Compound, Space group, Functional, Result
C8H24N6CuO4, P-1, ML-r²SCAN+rVV10, formation energy -0.3 eV/atom
SiO2(101) (I-42d)/CdCl2(0001) (R-3m) heterojunction, -, ML-r²SCAN+rVV10 with HSE06 band edges, valence offset (film less substrate) -1.2 eV
PdW3Al4, Pbca, ML-r²SCAN, predicted band gap 0.0 eV
orthorhombic NbVO5 (112), "Pnma, no. 62", ML-r²SCAN+rVV10, ionization energy 8.3 eV